Estimated by a model fitted to DFT

Pt2Ge(10-10)/trigonal GeO2(10-11); surrogate r²SCAN+rVV10 (remark: this method failed a lab check: work of separation); W_sep: 1.6 J m-2
PtSi(101)/ThNi2(0001); surrogate r²SCAN+rVV10; W_sep: 3.7 J m-2
CoAl(110)/LaCd(111); surrogate r²SCAN+rVV10; W_sep: 2.4 J m-2
SrSn(010)/RaF2(111); surrogate r²SCAN+rVV10 (remark: this method failed a lab check: work of separation); W_sep: 0.5 J m-2
TiO2(110) [P42/mnm]/ZrCoBi(110); surrogate r²SCAN+rVV10; W_sep: 2 J m-2
Cu(111) coating on orthorhombic perovskite-structured LaGaO3(120); surrogate r²SCAN+rVV10 (remark: this method failed a lab check: a work of adhesion's change between two substrates); W_sep: 1.1 J m-2
Pm-3m SrZrO3(100) on Fm-3m KBr(100); surrogate r²SCAN+rVV10; W_sep: 0.5 J m-2
WN(10-10)/NdPt2(111); surrogate r²SCAN+rVV10; W_sep: 2.4 J m-2
Pnma TlAgTe(100) on P2/c InNbO4(010); surrogate r²SCAN+rVV10; W_sep: 0.5 J m-2
Tm(0001)/CoSi(111); surrogate r²SCAN+rVV10; W_sep: 4.4 J m-2
Im-3m Li(110) on Pm-3m ScRh3(100); surrogate r²SCAN+rVV10; W_sep: 3.2 J m-2
Tm(0001)/W2C(101); surrogate r²SCAN+rVV10; W_sep: 4.3 J m-2
Pt2Te3(0001)/LiF(100); surrogate r²SCAN+rVV10 (remark: this method failed a lab check: work of separation); W_sep: 0.2 J m-2
CaAg(111)/Co2Si(001); surrogate r²SCAN+rVV10; W_sep: 2.6 J m-2
Th(111)/CrSb(0001); surrogate r²SCAN+rVV10; W_sep: 2.5 J m-2
FeCo(110)/Ir(100); surrogate r²SCAN+rVV10; W_sep: 5.4 J m-2